Al0.875Ga0.125As0.625Sb0.375/GaSb on Zn0.5Cd0.5Te(001) was studied in ML-HSE06+SOC (remark: this method failed a lab check), where its conduction band offset Ec(GaSb) − Ec(Al₀.₈₇₅Ga₀.₁₂₅As₀.₆₂₅Sb₀.₃₇₅) equals -0.10 eV.

Within ML-HSE06+SOC, an InAs₀.₁₂₅P₀.₈₇₅/In₀.₅Al₀.₄₃₇₅Ga₀.₀₆₂₅As₀.₈₇₅Sb₀.₁₂₅ heterostructure, pseudomorphic on InAs(001) (remark: this method failed a lab check) is found to have a conduction band offset Ec(In₀.₅Al₀.₄₃₇₅Ga₀.₀₆₂₅As₀.₈₇₅Sb₀.₁₂₅) − Ec(InAs₀.₁₂₅P₀.₈₇₅) of 0.14 eV.

Within ML-HSE06+SOC, a CdS₀.₉₃₇₅Te₀.₀₆₂₅/MgS₀.₆₂₅Te₀.₃₇₅ heterostructure, pseudomorphic on GaSb(110) (remark: this method failed a lab check) is found to have a conduction band offset Ec(MgS₀.₆₂₅Te₀.₃₇₅) − Ec(CdS₀.₉₃₇₅Te₀.₀₆₂₅) of 1.27 eV.

an In₀.₁₈₇₅Al₀.₁₂₅Ga₀.₆₈₇₅Sb/GaAs₀.₃₇₅Sb₀.₆₂₅ heterostructure, pseudomorphic on GaSb(001) was studied in ML-HSE06+SOC (remark: this method failed a lab check), where its conduction band offset Ec(GaAs₀.₃₇₅Sb₀.₆₂₅) − Ec(In₀.₁₈₇₅Al₀.₁₂₅Ga₀.₆₈₇₅Sb) equals -0.42 eV.

Cd0.625Mg0.375S0.1875Se0.8125/In0.375Ga0.625As on InP(001) was studied in ML-HSE06+SOC (remark: this method failed a lab check), where its conduction band offset Ec(In₀.₃₇₅Ga₀.₆₂₅As) − Ec(Cd₀.₆₂₅Mg₀.₃₇₅S₀.₁₈₇₅Se₀.₈₁₂₅) equals -0.33 eV.

a GaP₀.₇₅Sb₀.₂₅/GaAs heterostructure, pseudomorphic on InAs(001) was studied in ML-HSE06+SOC (remark: this method failed a lab check), where its conduction band offset Ec(GaAs) − Ec(GaP₀.₇₅Sb₀.₂₅) equals -0.23 eV.

Within ML-HSE06+SOC, an In₀.₅₆₂₅Ga₀.₄₃₇₅As₀.₉₃₇₅P₀.₀₆₂₅/GaAs₀.₇₅Sb₀.₂₅ heterostructure, pseudomorphic on InP(001) (remark: this method failed a lab check) is found to have a conduction band offset Ec(GaAs₀.₇₅Sb₀.₂₅) − Ec(In₀.₅₆₂₅Ga₀.₄₃₇₅As₀.₉₃₇₅P₀.₀₆₂₅) of 0.25 eV.

Within ML-HSE06+SOC, an In₀.₅Al₀.₁₂₅Ga₀.₃₇₅As/In₀.₄₃₇₅Al₀.₃₇₅Ga₀.₁₈₇₅As heterostructure, pseudomorphic on GaSb(001) (remark: this method failed a lab check) is found to have a conduction band offset Ec(In₀.₄₃₇₅Al₀.₃₇₅Ga₀.₁₈₇₅As) − Ec(In₀.₅Al₀.₁₂₅Ga₀.₃₇₅As) of 0.27 eV.

an In₀.₂₅Ga₀.₇₅As₀.₇₅Sb₀.₂₅/InAs heterostructure, pseudomorphic on GaAs(110) was studied in ML-HSE06+SOC (remark: this method failed a lab check), where its conduction band offset Ec(InAs) − Ec(In₀.₂₅Ga₀.₇₅As₀.₇₅Sb₀.₂₅) equals -0.44 eV.

an In₀.₂₅Ga₀.₇₅N/In₀.₁₈₇₅Ga₀.₈₁₂₅N heterostructure, pseudomorphic on GaN(0001) was studied in ML-HSE06+SOC (remark: this method failed a lab check), where its conduction band offset Ec(In₀.₁₈₇₅Ga₀.₈₁₂₅N) − Ec(In₀.₂₅Ga₀.₇₅N) equals 0.14 eV.

Within ML-HSE06+SOC, an Al₀.₁₂₅Ga₀.₈₇₅As/AlAs₀.₁₂₅P₀.₈₇₅ heterostructure, pseudomorphic on In₀.₂₆₉Ga₀.₇₃₁As(110) (remark: this method failed a lab check) is found to have a conduction band offset Ec(AlAs₀.₁₂₅P₀.₈₇₅) − Ec(Al₀.₁₂₅Ga₀.₈₇₅As) of 0.01 eV.

Within ML-HSE06+SOC, an Al₀.₈₁₂₅Ga₀.₁₈₇₅As₀.₉₃₇₅Sb₀.₀₆₂₅/Al₀.₉₃₇₅Ga₀.₀₆₂₅As₀.₉₃₇₅Sb₀.₀₆₂₅ heterostructure, pseudomorphic on GaAs(110) (remark: this method failed a lab check) is found to have a conduction band offset Ec(Al₀.₉₃₇₅Ga₀.₀₆₂₅As₀.₉₃₇₅Sb₀.₀₆₂₅) − Ec(Al₀.₈₁₂₅Ga₀.₁₈₇₅As₀.₉₃₇₅Sb₀.₀₆₂₅) of -0.07 eV.

a MgSe/ZnSe₀.₈₁₂₅Te₀.₁₈₇₅ heterostructure, pseudomorphic on GaAs(001) was studied in ML-HSE06+SOC (remark: this method failed a lab check), where its conduction band offset Ec(ZnSe₀.₈₁₂₅Te₀.₁₈₇₅) − Ec(MgSe) equals -0.31 eV.

an In₀.₁₈₇₅Al₀.₈₁₂₅Sb/Al₀.₅Ga₀.₅As₀.₁₂₅Sb₀.₈₇₅ heterostructure, pseudomorphic on GaAs(110) was studied in ML-HSE06+SOC (remark: this method failed a lab check), where its conduction band offset Ec(Al₀.₅Ga₀.₅As₀.₁₂₅Sb₀.₈₇₅) − Ec(In₀.₁₈₇₅Al₀.₈₁₂₅Sb) equals 0.26 eV.

Within ML-HSE06+SOC, a GaAs/Al₀.₄₃₇₅Ga₀.₅₆₂₅As₀.₇₅Sb₀.₂₅ heterostructure, pseudomorphic on GaAs(001) (remark: this method failed a lab check) is found to have a conduction band offset Ec(Al₀.₄₃₇₅Ga₀.₅₆₂₅As₀.₇₅Sb₀.₂₅) − Ec(GaAs) of 0.32 eV.

an In₀.₅₆₂₅Ga₀.₄₃₇₅Sb/In₀.₅Al₀.₂₅Ga₀.₂₅Sb heterostructure, pseudomorphic on In₀.₃₇₅Ga₀.₆₂₅Sb(001) was studied in ML-HSE06+SOC (remark: this method failed a lab check), where its conduction band offset Ec(In₀.₅Al₀.₂₅Ga₀.₂₅Sb) − Ec(In₀.₅₆₂₅Ga₀.₄₃₇₅Sb) equals 0.27 eV.

Within ML-HSE06+SOC, an In₀.₃₁₂₅Ga₀.₆₈₇₅As/GaAs₀.₈₁₂₅Sb₀.₁₈₇₅ heterostructure, pseudomorphic on InP(110) (remark: this method failed a lab check) is found to have a conduction band offset Ec(GaAs₀.₈₁₂₅Sb₀.₁₈₇₅) − Ec(In₀.₃₁₂₅Ga₀.₆₈₇₅As) of 0.14 eV.

an Al₀.₀₆₂₅Ga₀.₉₃₇₅Sb/In₀.₆₈₇₅Al₀.₃₁₂₅As₀.₅Sb₀.₅ heterostructure, pseudomorphic on InP(001) was studied in ML-HSE06+SOC (remark: this method failed a lab check), where its conduction band offset Ec(In₀.₆₈₇₅Al₀.₃₁₂₅As₀.₅Sb₀.₅) − Ec(Al₀.₀₆₂₅Ga₀.₉₃₇₅Sb) equals -0.34 eV.

Within ML-HSE06+SOC, a Zn₀.₃₁₂₅Cd₀.₆₈₇₅Se/InAs₀.₁₂₅P₀.₈₇₅ heterostructure, pseudomorphic on GaP(001) (remark: this method failed a lab check) is found to have a conduction band offset Ec(InAs₀.₁₂₅P₀.₈₇₅) − Ec(Zn₀.₃₁₂₅Cd₀.₆₈₇₅Se) of 0.16 eV.

an In₀.₆₈₇₅Al₀.₃₁₂₅P/Si₀.₄₀₆₂₅Ge₀.₅₉₃₇₅ heterostructure, pseudomorphic on Si₀.₀₃Ge₀.₉₇(001) was studied in ML-HSE06+SOC (remark: this method failed a lab check), where its conduction band offset Ec(Si₀.₄₀₆₂₅Ge₀.₅₉₃₇₅) − Ec(In₀.₆₈₇₅Al₀.₃₁₂₅P) equals -0.42 eV.

Within ML-HSE06+SOC, GaAs0.8125Sb0.1875/GaAs0.5P0.5 on InP(001) (remark: this method failed a lab check) is found to have a conduction band offset Ec(GaAs₀.₅P₀.₅) − Ec(GaAs₀.₈₁₂₅Sb₀.₁₈₇₅) of 0.24 eV.

a Ga₀.₈₁₂₅Al₀.₁₈₇₅P/In₀.₇₅Al₀.₂₅P heterostructure, pseudomorphic on GaSb(001) was studied in ML-HSE06+SOC (remark: this method failed a lab check), where its conduction band offset Ec(In₀.₇₅Al₀.₂₅P) − Ec(Ga₀.₈₁₂₅Al₀.₁₈₇₅P) equals 0.35 eV.

Within ML-HSE06+SOC, an In₀.₉₃₇₅Al₀.₀₆₂₅As₀.₈₇₅Sb₀.₁₂₅/AlAs₀.₆₈₇₅Sb₀.₃₁₂₅ heterostructure, pseudomorphic on AlSb(001) (remark: this method failed a lab check) is found to have a conduction band offset Ec(AlAs₀.₆₈₇₅Sb₀.₃₁₂₅) − Ec(In₀.₉₃₇₅Al₀.₀₆₂₅As₀.₈₇₅Sb₀.₁₂₅) of 0.86 eV.

Within ML-HSE06+SOC, an Al₀.₈₇₅Ga₀.₁₂₅As₀.₀₆₂₅P₀.₉₃₇₅/Zn₀.₆₈₇₅Mg₀.₃₁₂₅S heterostructure, pseudomorphic on GaAs(001) (remark: this method failed a lab check) is found to have a conduction band offset Ec(Zn₀.₆₈₇₅Mg₀.₃₁₂₅S) − Ec(Al₀.₈₇₅Ga₀.₁₂₅As₀.₀₆₂₅P₀.₉₃₇₅) of 0.37 eV.